1. Ag6Sb4Te5C6Se9 (P3m1), (01-12) surface: ML-r²SCAN+rVV10 surface energy per unit area 0.50 J/m^2